Estimates for ideal, clean interfaces

hexagonal Re (10-10)/monoclinic As2Te3 (001) by ML-predicted r2SCAN+rVV10 (remark: this method failed a lab check: work of separation) → W_sep 2.96 J m⁻²
Fm-3m Co(111) on R-3m BaTiF6(10-10) by ML-predicted r2SCAN+rVV10 (remark: this method failed a lab check: work of separation) → W_sep 0.32 J m⁻²
P-421c Pd4Se(001) on Pm-3m SrTl(110) by ML-predicted r2SCAN+rVV10 → W_sep 2.7 J m⁻²
cubic Cu3NbS4 (100)/tetragonal SnO (001) by ML-predicted r2SCAN+rVV10 → W_sep 0.7 J m⁻²
cubic TiN (100)/body-centered tetragonal Pa (101) by ML-predicted r2SCAN+rVV10 → W_sep 3.13 J m⁻²
R-3m NaInSe2(11-20) on P-4m2 HgCdTe2(100) [zincblende (110)] by ML-predicted r2SCAN+rVV10 → W_sep 0.44 J m⁻²
P63/mmc Co(0001) on P63/m Si3N4(10-10) by ML-predicted r2SCAN+rVV10 (remark: this method failed a lab check: work of separation) → W_sep 2.41 J m⁻²
hexagonal MoTe2 (0001)/monoclinic Ga4GeO8 (001) by ML-predicted r2SCAN+rVV10 → W_sep 0.38 J m⁻²
Immm V3B4(001) on R-3m HgIn(10-14) by ML-predicted r2SCAN+rVV10 → W_sep 2.7 J m⁻²
wurtzite-derived Mg2PN3 (100)/orthorhombic PtF4 (100) by ML-predicted r2SCAN+rVV10 → W_sep 1.88 J m⁻²
cubic Nb3Al2C (110)/wolframite-type ZnWO4 (010) by ML-predicted r2SCAN+rVV10 (remark: this method failed a lab check: work of separation) → W_sep 1.75 J m⁻²
Ca(111) on Mg-ended MgB2(0001) (aluminium diboride structure) by ML-predicted r2SCAN+rVV10 (remark: this method has passed no lab check, and failed one on pairs that react) → W_sep 1.3 J m⁻²
face-centered cubic Th (100)/cubic TiN (100) by ML-predicted r2SCAN+rVV10 → W_sep 1.96 J m⁻²
tetragonal Hf2Ge (101)/tetragonal MnIr (112) by ML-predicted r2SCAN+rVV10 → W_sep 4.01 J m⁻²
B-ended aluminium diboride-type TaB2 (0001) covered by Os (0001) by ML-predicted r2SCAN+rVV10 (remark: this method has passed no lab check, and failed one on pairs that react) → W_sep 4.31 J m⁻²
SiO2 (110) [I-42d]/tetragonal AgYTe2 (100) by ML-predicted r2SCAN+rVV10 → W_sep 1.36 J m⁻²
full-Heusler Co2FeAl (111)/cubic Fe (110) by ML-predicted r2SCAN+rVV10 → W_sep 4.91 J m⁻²
hexagonal Be (10-11)/tetragonal K2PtCl4 (100) by ML-predicted r2SCAN+rVV10 (remark: this method failed a lab check: work of separation) → W_sep 0.22 J m⁻²
P63/mmc Ti2GaN(0001) on P63/mmc Pt2B(10-10) by ML-predicted r2SCAN+rVV10 → W_sep 5.64 J m⁻²
CsCl-type TiTc (100)/CrB-type TaB (111) by ML-predicted r2SCAN+rVV10 → W_sep 5.6 J m⁻²
hexagonal NbN (10-12)/cubic Laves phase PrMg2 (110) by ML-predicted r2SCAN+rVV10 → W_sep 3.42 J m⁻²
half-Heusler YNiSb (110)/monoclinic ZrSe3 (001) by ML-predicted r2SCAN+rVV10 → W_sep 1.16 J m⁻²
cubic ZrMo2 (110)/cubic Laves phase YRh2 (100) by ML-predicted r2SCAN+rVV10 → W_sep 4.2 J m⁻²
rhombohedral Bi (0001)/hexagonal LaCu2 (10-11) by ML-predicted r2SCAN+rVV10 → W_sep 1.42 J m⁻²